Compound; Space group; Theory; Result
ZrScZn2Cu11; Fmmm; ML-r²SCAN; plasma energy ħω_p 4.18 eV
orthorhombic Zn₃GaLa₄; Pmm2; ML-r²SCAN; plasma energy ħω_p 2.56 eV
rhombohedral RuV₂Ti₂; R3̄; ML-r²SCAN; plasma energy ħω_p 2.96 eV
cubic Ga₃PdSc; F4̄3m; ML-r²SCAN; plasma energy ħω_p 3.21 eV
Mg3Au2Os3; P2; ML-r²SCAN; plasma energy ħω_p 3.12 eV
monoclinic Ti₈Mn₇NbSi₈Pd₄Pt₄; C2; ML-r²SCAN; plasma energy ħω_p 1.30 eV
tetragonal Ru₄FeMn₃; P4/mmm; ML-r²SCAN; plasma energy ħω_p 4.30 eV
monoclinic IrNi₂Y₂; C2/c; ML-r²SCAN, from the Fermi surface; mean plasma energy ħω_p 2.75 eV
tetragonal Ga₂CuRh₄Cr; P4/mmm; ML-r²SCAN; plasma energy ħω_p 2.72 eV
Ca3Tb6Mg23Ni4W4; Immm; ML-r²SCAN; plasma energy ħω_p 2.30 eV
tetragonal PtAuRhBa₂; P4/nmm; ML-r²SCAN; plasma energy ħω_p 2.07 eV
Hf2PtGa2; P4/mbm; ML-r²SCAN; plasma energy ħω_p 2.52 eV